To the reader: each result here is what a machine-learned model estimates the named functional would give, not a calculation or measurement. Some random noise has been added.

According to surrogate HSE06, the complex binding energy for neutral defects (isolated defects minus complex) for a Mg–Na defect pair (Mg_Ge–Na_i) in zinc blende Si0.5Ge0.5 (F-43m, ordered alloy structure) equals 1.5 eV.
The interstitial-to-cluster binding energy obtained with surrogate HSE06 for one Au atom in an interstitial position trapped by a complex of one vacancy and one Bi on adjoining lattice sites in α-Ge (remark: all defects neutral) is 3.9 eV.
Going by surrogate HSE06, the pairing energy (> 0 is attractive) for neutral pair from neutral constituents for the strontium–zirconium complex (Sr_Zr–Zr_i) in monoclinic ZrO2 (No. 14) should be 6.71 eV.
Property: E_bind (> 0 is attractive) for neutral pair from neutral constituents; system: Pd on Al's site next to interstitial Co in theta-Al2O3 (C2/m); surrogate HSE06 value: 2.6 eV.
Method: surrogate r2SCAN; property: relaxed separation work; structure: the Pb(111)/B-ended TaB2(0001) interface after the addition of a sheet density of 1.3e15 S atoms per cm² (remark: not checked against measurements); value: 0.0 J/m2.
What does surrogate HSE06 give for the interstitial detachment energy (cost of moving the added interstitial far from the cluster, all species neutral) of α-germanium containing Cl at an interstitial site attached to a vacancy decorated with four N on adjacent substitutional sites? about 2.9 eV.
Surrogate r2SCAN bulk-to-interface segregation energy for Ga substituting for Si at the interface between Rh2Ge (Co2Si type) and SiGe(001) (remark: an idealized interface): -0.54 eV.
We consider a defect pair of a Ti dopant on an In site and Ni in an interstitial position in cubic indium oxide, for which the surrogate HSE06 pair binding energy (neutral defects, positive means attraction) is 0.8 eV.
The surrogate r2SCAN result for the relaxed film-substrate work of separation of a film of Ni(111) on MgGa2O4(001) with Cl impurities at 7.9e14 cm⁻² at the interface (remark: not checked against measurements) is about 0.03 J/m2.
Checked the surrogate r2SCAN impurity-modified work of separation for the Ni(111)/Ta-ended ε-TaN-structured TaN(0001) stack with H at an areal density of 10.0 nm^-2 between the layers (remark: not checked against measurements) and got 3.1 J/m2.
When the Al3Sc(111)/ZrC(001) interface with H impurities at 6.8e14 cm⁻² (remark: not checked against measurements) is treated with surrogate r2SCAN, the relaxed separation work (lower of the values for leaving the impurity on the film or on the substrate) is 1.51 J/m2.
For VSi2(11-21) coated with Ag(111), with S at an areal density of 3.8 nm^-2 at the boundary (remark: not checked against measurements), surrogate r2SCAN gives the relaxed separation energy per unit area as 0.5 J/m2.
Based on surrogate HSE06, the binding energy (positive if they attract) (between neutral defects) for a tellurium–niobium defect pair (Te_P–Nb_i) in InP is estimated at -0.1 eV.
